Approximate values from a learned model

RaSc2(SeO3)4 (space group P-1), Ra diffusion via vacancies, ion charge: 2, path: the easiest by ML-HSE06 on a learned potential's paths => activation barrier for hopping 0.96 eV